Estimates, from a fitted model

For each compound: ML-estimated volume per atom [Å³]; ML-estimated bulk modulus [GPa]; ML-estimated room-temperature thermal conductivity [W/(m K)]
CsVH$_2$O$_2$F$_4$ = 14.72, 16.4, 0.97
erbium calcium manganese oxide Er$_{0.7}$Ca$_{0.3}$MnO$_3$ = 11.10, 182, 2.60
potassium selenide KSe = 35.3, 18.3, 1.10
H$_{10}$C$_2$S$_2$Cl$_2$Br$_4$O = 16.16, 8.4, 0.93
Cs2Mo4O13 = 17.21, 29.3, 1.71
CaTmNO = 13.92, 142, 4.86
Mo3Cl4O7 = 19.08, 19.5, 2.59
Y3InCuS7 = 21.3, 69, 1.27